Surrogate-model predictions

ZnS(110) (F4̄3m) covered by RbSmSe₂(101̄4) (R3̄m)
functional: ML-estimated r2SCAN+rVV10
work of interfacial separation: 0.4 J m-2

Ti₃O(101̄1) (P3̄1c) covered by ZrSi₂(001) (Cmcm)
functional: ML-estimated r2SCAN+rVV10
work of interfacial separation: 3.3 J m-2

Pm-3m HoHg(110) on P42/mnm MgH2(110)
functional: ML-estimated r2SCAN+rVV10
remark: this method failed a lab check: work of separation
work of interfacial separation: 1.3 J m-2

RbHoSe₂(101̄1) (R3̄m) covered by WN(101̄0) (P6̄m2)
functional: ML-estimated r2SCAN+rVV10
remark: this method failed a lab check: work of separation
work of interfacial separation: 0.3 J m-2

Ag₄SiO₄(101) (P4₂/n) covered by TiN(100) (Fm3̄m)
functional: ML-estimated r2SCAN+rVV10
remark: this method failed a lab check: work of separation
work of interfacial separation: 1.8 J m-2

BiVO₄(110) (C2/c) covered by ZnSiN₂(120) (Pna2₁)
functional: ML-estimated r2SCAN+rVV10
work of interfacial separation: 1.6 J m-2

Fm-3m Cu(111) on Pm-3m ScPt(110)
functional: ML-estimated r2SCAN+rVV10
work of interfacial separation: 2.9 J m-2

LaInO₃(001) (Pnma) covered by GaSb(110) (F4̄3m)
functional: ML-estimated r2SCAN+rVV10
work of interfacial separation: 1.3 J m-2

CuS₂(100) (Pa3̄) covered by ThSe(100) (Fm3̄m)
functional: ML-estimated r2SCAN+rVV10
work of interfacial separation: 3.3 J m-2

Pm-3m ZrIr3(111) on I4/mcm TiSb2(110)
functional: ML-estimated r2SCAN+rVV10
work of interfacial separation: 3.6 J m-2

TiN(001)/Nb₂O₅(110) stack
functional: ML-estimated r2SCAN+rVV10
remark: this method failed a lab check: a work of adhesion's change between two substrates
work of separation (WoS): 1.4 J m-2

AuSn₄(001) (Ccce) covered by V₃Ge(111) (Pm3̄n)
functional: ML-estimated r2SCAN+rVV10
work of interfacial separation: 2.9 J m-2

PtSe₂(0001) (P3̄m1) covered by ScPd₃(111) (Pm3̄m)
functional: ML-estimated r2SCAN+rVV10
work of interfacial separation: 1.6 J m-2

YSi₂(101̄1) (P6/mmm) covered by LaCuO₃(101̄4) (R3̄c)
functional: ML-estimated r2SCAN+rVV10
work of interfacial separation: 3.3 J m-2

Hf(0001) (P6₃/mmc) covered by HfB₂(101̄1) (P6/mmm)
functional: ML-estimated r2SCAN+rVV10
work of interfacial separation: 4.5 J m-2

TiGa₃(101) (I4/mmm) covered by Au(111) (Fm3̄m)
functional: ML-estimated r2SCAN+rVV10
work of interfacial separation: 2.6 J m-2

CdCN₂(011̄2) (R3̄m) covered by Pd₇Se₄(010) (P2₁2₁2)
functional: ML-estimated r2SCAN+rVV10
remark: this method failed a lab check: work of separation
work of interfacial separation: 1 J m-2

Zr₂Si(211) (I4/mcm) covered by YH₂(111) (Fm3̄m)
functional: ML-estimated r2SCAN+rVV10
work of interfacial separation: 1.9 J m-2

Sb₂Se₃(100) (Pnma) covered by Ta₂B(001) (I4/mcm)
functional: ML-estimated r2SCAN+rVV10
remark: this method failed a lab check: work of separation
work of interfacial separation: 2.6 J m-2

SrBi₂Ta₂O₉(100) (Cmc2₁) covered by LiH(100) (Fm3̄m)
functional: ML-estimated r2SCAN+rVV10
work of interfacial separation: 0.8 J m-2

Pnma Pt3Ge2(100) on I4/mcm Mo5Si3(110)
functional: ML-estimated r2SCAN+rVV10
work of interfacial separation: 4.1 J m-2

CdSe(111)A (F4̄3m) covered by Nb₂GaC(0001) (P6₃/mmc)
functional: ML-estimated r2SCAN+rVV10
remark: this method failed a lab check: work of separation
work of interfacial separation: 2.9 J m-2

Pm-3m TbMg(100) on Pm-3m LaPd3(100)
functional: ML-estimated r2SCAN+rVV10
work of interfacial separation: 3.4 J m-2

Co(111) (Fm3̄m) covered by Re(0001) (P6₃/mmc)
functional: ML-estimated r2SCAN+rVV10
work of interfacial separation: 4.7 J m-2

SrGa₄(101) (I4/mmm) covered by Zn(0001) (P6₃/mmc)
functional: ML-estimated r2SCAN+rVV10
work of interfacial separation: 1.2 J m-2

BaMg₂Sb₂(101̄1) (P3̄m1) covered by TaN(112̄0) (P6̄2m)
functional: ML-estimated r2SCAN+rVV10
remark: this method failed a lab check: work of separation
work of interfacial separation: 1 J m-2

P63/mmc ScTe(10-10) on Cmcm YGe(001)
functional: ML-estimated r2SCAN+rVV10
work of interfacial separation: 0.7 J m-2

I-42m Ag2BaGeS4(001) on Pa-3 MgTe2(100)
functional: ML-estimated r2SCAN+rVV10
work of interfacial separation: 0.7 J m-2

LaMg(111) (Pm3̄m) covered by Sr₂Ru₃O₁₀(100) (C2/m)
functional: ML-estimated r2SCAN+rVV10
work of interfacial separation: 4.2 J m-2

BaAu₂O₄(100) (I4₁/a) covered by Cu₃PSe₄(110) (Pmn2₁)
functional: ML-estimated r2SCAN+rVV10
work of interfacial separation: 1.3 J m-2

SrWO₄(112) (I4₁/a) covered by NiGe(001) (Pnma)
functional: ML-estimated r2SCAN+rVV10
remark: this method failed a lab check: work of separation
work of interfacial separation: 0.6 J m-2

CaS(100) (Fm3̄m) covered by RuB₂(110) (Pmmn)
functional: ML-estimated r2SCAN+rVV10
remark: this method failed a lab check: work of separation
work of interfacial separation: 0.9 J m-2